crystal & symmetry & system & theory & constant-volume heat capacity [MJ/(m³ K)] \\
\hline
La3ONS2 & C2/m & at 300 K & ML-r²SCAN & 1.6 \\
K4MnCl6 & R-3c & at 300 K & ML-r2SCAN+U+rVV10 & 1.5 \\
Cs4CdNi3F12 & R-3m & evaluated at temperature T = 300 K & ML-r2SCAN+U & 2.3 \\
SrCaSn2F8 & I-4 & at 300 K & ML-r²SCAN & 2.4 \\